## Ba7SrPb6Zr2O24 in R32
ML-r²SCAN results
electronic dielectric permittivity ε$_{el}$ (r2SCAN meta-GGA): 5.1

## orthorhombic CaNb$_2$O$_4$ in Pbcm, (0 1 0) face
ML-r²SCAN results
valence band maximum below the vacuum level: 2.1 eV